Machine-learning estimates, not calculations

Within ML-r2SCAN+rVV10, LaRh2(100) on a β-W(100) substrate is found to have a work of separation of 4.64 J/m².
Within ML-r2SCAN+rVV10, fcc Co(100) on a NiAs(10-11) substrate is found to have a work of separation of 3.35 J/m².
TiN(001) deposited on zircon-type YVO4(100) was studied in ML-r2SCAN+rVV10 (remark: this method failed a lab check: a work of adhesion's change between two substrates), where its work of separation equals 1.16 J/m².
Hf5Ge3(10-10) on a hexagonal MoS2(0001) substrate was studied in ML-r2SCAN+rVV10 (remark: this method failed a lab check: work of separation), where its work of separation equals 1.91 J/m².
ZrRu(100) on a GeAsSe(001) substrate was studied in ML-r2SCAN+rVV10 (remark: this method failed a lab check: work of separation), where its work of separation equals 2.86 J/m².
Within ML-r2SCAN+rVV10, Pt(100) on a TaAs2(20-1) substrate is found to have a work of separation of 3.53 J/m².
Within ML-r2SCAN+rVV10, Fm-3m NiSi2(111) on Pm-3m YB6(111) is found to have a work of separation of 1.73 J/m².
Cmc21 ZrGeTe4(010) on I-42d ZnSiAs2(101) was studied in ML-r2SCAN+rVV10, where its work of separation equals 0.2 J/m².
Within ML-r2SCAN+rVV10, Cmmm Ta5B6(111) on Fm-3m TbAs(100) is found to have a work of separation of 2.23 J/m².
Within ML-r2SCAN+rVV10, Hf(0001) deposited on FeB-type TiB(210) (remark: this method has passed no lab check, and failed one on pairs that react) is found to have a work of separation of 3.94 J/m².
Within ML-r2SCAN+rVV10, Fe(100) on a NdGa2(10-12) substrate is found to have a work of separation of 3.08 J/m².
Within ML-r2SCAN+rVV10, Ir(001) on MoN(10−10) (δ-MoN structure) (remark: this method has passed no lab check, and failed one on pairs that react) is found to have a work of separation of 3.82 J/m².
Within ML-r2SCAN+rVV10, P4/mmm TiAl(110) on Pmna PdP2O6(010) (remark: this method failed a lab check: work of separation) is found to have a work of separation of 1.64 J/m².
Within ML-r2SCAN+rVV10, Tl(0001) deposited on Y-terminated aluminium diboride-type YB2(0001) (remark: this method has passed no lab check, and failed one on pairs that react) is found to have a work of separation of 1.6 J/m².
Within ML-r2SCAN+rVV10, TiIr3(100) on a MgTi2O5(001) substrate (remark: this method failed a lab check: work of separation) is found to have a work of separation of 2.06 J/m².
Within ML-r2SCAN+rVV10, LaPb3(100) on a ZnSiAs2(100) substrate (remark: this method failed a lab check: work of separation) is found to have a work of separation of 1.03 J/m².
Within ML-r2SCAN+rVV10, Ti3InN(100) on a BeTe(110) substrate (remark: this method failed a lab check: work of separation) is found to have a work of separation of 1.43 J/m².
P-42m AgIn5Se8(001) on P63/mmc YCuO2(11-22) was studied in ML-r2SCAN+rVV10, where its work of separation equals 0.83 J/m².
TiAlN2(001) [rock salt (100)] on a PdCu3(110) substrate was studied in ML-r2SCAN+rVV10, where its work of separation equals 2.63 J/m².
Within ML-r2SCAN+rVV10, NiSi3P4(100) on an YCuS2(001) substrate is found to have a work of separation of 0.49 J/m².
Within ML-r2SCAN+rVV10, R-3 CaSnO3(10-14) on Ia-3 La2O3(110) is found to have a work of separation of 1.46 J/m².
Within ML-r2SCAN+rVV10, Fm-3m ScAs(100) on I4/mmm Ba4As2O(001) (remark: this method failed a lab check: work of separation) is found to have a work of separation of 0.6 J/m².
Within ML-r2SCAN+rVV10, CoAl(110) deposited on fluorite-type CoSi2(110) (remark: this method has passed no lab check, and failed one on pairs that react) is found to have a work of separation of 3.78 J/m².
VB2(10-11) on a CoPt(001) substrate was studied in ML-r2SCAN+rVV10, where its work of separation equals 4.78 J/m².